a-(Sc2O3)0.74(Al2O3)0.2(Ta2O5)0.06 by an ML model of a learned potential -> ρ 4.09 g/cm3
a-(Al2O3)0.7(Y2O3)0.3 by an ML model of a learned potential -> ρ 3.72 g/cm3
amorphous Si91La9 oxynitride with 9% N by an ML model of a learned potential -> ρ 2.68 g/cm3
amorphous Sb25Ga10Te65 by an ML model of a learned potential -> ρ 5.83 g/cm3